Estimated by a model fitted to DFT

HfO2 in Pca21, Lu migration by the vacancy mechanism, polar orthorhombic, on Hf's site, paired with a vacancy of Hf, charge -5; ML-estimated HSE06; migration barrier 2.96 eV